ML-r2SCAN gives amorphous Y77W15Si8 (remark: a learned potential made the glass; the modulus is about 15% above a fully relaxed glass's) a Young's modulus of 48 GPa.